Machine-learning estimates, not calculations

c-Si, nearest-neighbour pair of an interstitial Fe atom and one Mg atom in place of a host Si atom
functional: surrogate HSE06
remark: shallow levels aren't counted
transition level for 0/-1 relative to the VBM: 0.69 eV

zinc-blende CdTe, Br at a site normally held by Te with Br on the Te sublattice as its nearest neighbour
functional: ML-estimated HSE06
binding energy for Br_Te(+1) + Br_Te(+1) + 2 e⁻ → Br_Te–Br_Te(0): -0.04 eV

zinc-blende GaP, C substituting for Ga and one Zn atom in place of a host Ga atom side by side
functional: ML-predicted HSE06
binding energy (attraction positive) for C_Ga(0) + Zn_Ga(-1) → C_Ga–Zn_Ga(-1): 0.16 eV

sphalerite (ZnS), complex of Na on the Zn site and Te substituting for S
functional: ML-estimated HSE06
remark: shallow levels aren't counted
E_C − ε(0/-1): 2.47 eV

alpha-Al2O3 (R-3c), Fe on Al's site next to interstitial Cl
functional: estimated HSE06
binding energy (attraction positive) for Fe_Al(-1) + Cl_i(0) → Fe_Al–Cl_i(-1): 0.95 eV

monoclinic ZrO2 (P21/c), Be on Zr's site next to Cl on O's site
functional: estimated HSE06
remark: shallow levels aren't counted
thermodynamic charge transition level (+1/-1) from the valence band: 1.32 eV

wurtzite AlN, C_N-Be_i pair
functional: ML-estimated HSE06
remark: shallow levels aren't counted
+2/+1 ionization level above the VBM: 0.04 eV

HfSiO4, mobile interstitial B with charge +1, zircon-type
functional: ML-predicted r2SCAN
migration energy: 1.23 eV

bixbyite Sc2O3, Ni_i-Ni_i complex
functional: estimated HSE06
remark: shallow levels aren't counted
ε(+1/0) above the valence band maximum: 3.47 eV

zinc-blende GaAs (F-43m), interstitial N next to interstitial Na
functional: ML-estimated HSE06
remark: shallow levels aren't counted
thermodynamic +1/0 level above the valence band: 0.24 eV

polar orthorhombic HfO2, extra Li atom between lattice sites and the As_Hf substitutional defect side by side
functional: ML-predicted HSE06
binding energy (positive if they attract) (Fermi level at the host's own trapped hole's level): 0.36 eV

3C-SiC, O atom at an interstitial site [-2]
functional: surrogate r2SCAN
diffusion barrier: 2.43 eV

beta-Ga2O3, Zr_Ga-C_i complex
functional: estimated HSE06
binding energy (positive if they attract) (between neutral defects): 0.25 eV

wurtzite GaN, Cl on N's site next to interstitial Li
functional: ML-HSE06
complex binding energy with E_F at mid-gap: -0.85 eV

rutile SnO2 (P42/mnm), As_O-Br_O pair
functional: ML-predicted HSE06
binding energy of the +2 complex: 0.31 eV

hexagonal La2O3 (P-3m1), first-neighbour pair formed by the F-on-O substitution and a single Mn atom replacing La
functional: surrogate HSE06
binding energy (positive if they attract) (Fermi level at the conduction band's bottom): 0.31 eV

quartz (SiO2) (P3221), nearest-neighbour configuration of Sr substituting for Si and As occupying one Si site
functional: ML-HSE06
remark: shallow levels aren't counted
transition level above valence band (+1/0): 1.67 eV

Hf0.5Zr0.5O2 in hafnia's polar orthorhombic form, with Hf and Zr in alternate (001) planes, nearest-neighbor pair of an extra, interstitial nitrogen atom and a Zn_Zr substitution
functional: ML-HSE06
reaction energy gain for Zn_Zr(-2) + N_i(+2) → Zn_Zr–N_i(0): 1.73 eV

2H-WS2 (P63/mmc), Ti occupying one W site next to substitutional Ti on the W site
functional: ML-estimated HSE06
remark: shallow levels aren't counted
ε(-1/-2) referenced to the valence band edge: 0.56 eV

zinc-blende AlAs, nearest-neighbour pair of a single C atom replacing As and the Li-on-Al substitution
functional: estimated HSE06
remark: shallow levels aren't counted
-2/-3 ionization level above the VBM: 1.43 eV

β-Si3N4, B on Si's site next to C on N's site
functional: estimated HSE06
remark: shallow levels aren't counted
ε(+1/0) above the valence band maximum: 0.72 eV

zinc-blende InP, Mg_In-Na_In pair
functional: estimated HSE06
energy lowering upon pairing, Mg_In(-1) + Na_In(-2) → Mg_In–Na_In(-3): -0.59 eV

bixbyite In2O3, tin on the indium site beside substitutional beryllium on the indium sublattice
functional: estimated HSE06
reaction energy gain for Be_In(0) + Sn_In(+1) → Be_In–Sn_In(+1): 0.15 eV

CuAu-type InGaAs2, nearest-neighbor pair of Sn replacing an In atom and Na in place of one Ga atom, an ordered alloy
functional: ML-HSE06
remark: shallow levels aren't counted
0/-1 ionization level above the VBM: 0.02 eV

rhombohedral LaAlO3, Ca atom occupying an Al site next to Ga replacing a La atom
functional: estimated HSE06
remark: shallow levels aren't counted
transition level above valence band (+2/+1): 0.16 eV

Ge (Fd-3m), tellurium migration by the vacancy mechanism, diamond-cubic, on Ge's site, paired with a vacancy of Ge, charge -1
functional: surrogate r2SCAN
migration barrier: 1.18 eV

TiO2, Cr in interstitial configuration, q = +2, rutile
functional: surrogate HSE06
migration barrier: 1.46 eV

SiGe, ordered as zinc blende (the real alloy is random), complex of In replacing a Si atom and the Si vacancy
functional: surrogate HSE06
charge-neutral pair binding energy: 0.7 eV

zinc-blende ZnSe (F-43m), first-neighbour pair formed by the C-on-Zn substitution and As on the Zn sublattice
functional: ML-predicted HSE06
remark: shallow levels aren't counted
transition level below conduction band (+1/-1): 0.74 eV

garnet Y3Al5O12, diffusing Sn interstitials in charge state +2
functional: ML-predicted HSE06
long-range migration barrier: 1.13 eV

wurtzite ZnO, complex of As at an O site and N at an O site
functional: ML-estimated HSE06
Fermi-level-dependent binding energy at the valence band's top: 0.85 eV

crystalline InGaZnO4, with Ga and Zn ordered in rows, single Na atom replacing In adjacent to Fe on the Ga sublattice
functional: ML-estimated HSE06
binding energy, neutral complex from neutral partners: 0.47 eV